Properties predicted by machine learning for known or invented materials.

When Ag2AlBa6Pt in R3 is calculated with ML-r2SCAN, the rms Fermi velocity is 2.24 ×10⁵ m/s.
We ran ML-r2SCAN on Mn3NiPt2As3 in Amm2 and found that its rms Fermi velocity is 3.56 ×10⁵ m/s.
We ran ML-r2SCAN on Sr4Zn2GaSi5 in P-6m2 and found that its rms Fermi velocity is 5.93 ×10⁵ m/s.
When Mg2VAu8 in C2/m is calculated with ML-r2SCAN, the rms Fermi velocity is 4.83 ×10⁵ m/s.
When Ba6CuIrSe2 in R3 is calculated with ML-r2SCAN, the rms Fermi velocity is 2.06 ×10⁵ m/s.
When CuGe2LaZn in Cmm2 is calculated with ML-r2SCAN, the rms Fermi velocity is 6.06 ×10⁵ m/s.
We ran ML-r2SCAN on Al5Co2Hf4 in P2/m and found that its rms Fermi velocity is 3.97 ×10⁵ m/s.
When GePtSm in I4_1md is calculated with ML-r2SCAN, the rms Fermi velocity is 4.48 ×10⁵ m/s.
We ran ML-r2SCAN on As2HfMgPd8 in C2/m and found that its rms Fermi velocity is 4.64 ×10⁵ m/s.
We ran ML-r2SCAN on MoRhIr2 in Ama2 and found that its rms Fermi velocity is 4.45 ×10⁵ m/s.
When Pd3Sb4Ti in Cmmm is calculated with ML-r²SCAN+rVV10, the rms Fermi velocity is 4.80 ×10⁵ m/s.
We ran ML-r²SCAN+U on AgCuO4Pt in C2/m and found that its rms Fermi velocity is 1.40 ×10⁵ m/s.
When La2Rh2Cu in Immm is calculated with ML-r2SCAN, the rms Fermi velocity is 4.52 ×10⁵ m/s.
When Ti2CrCoSbAu3 in P4/mmm is calculated with ML-r2SCAN, the rms Fermi velocity is 3.80 ×10⁵ m/s.
When Pt3SnSb5 in P2/m is calculated with ML-r2SCAN, the rms Fermi velocity is 6.29 ×10⁵ m/s.
We ran ML-r2SCAN on In3Mg2RhSn4 in P-4m2 and found that its rms Fermi velocity is 7.52 ×10⁵ m/s.